# Learned estimates of DFT results

## Cu2ScCrO4 (P-3m1)
ML-r2SCAN+U results
m_h (∥ ab): 2.96 m_0

## LaHI2 (R3m)
ML-r2SCAN+rVV10 results
m_h (∥ ab): 1.63 m_0

## MoZnN2 (P63/mmc, #194)
ML-DFT (r2SCAN) results
m_h (∥ ab): 0.53 m_0

## LaLi2TlSb2 (P-3m1, #164)
ML-DFT (r2SCAN) results
m_h (∥ ab): 0.36 m_0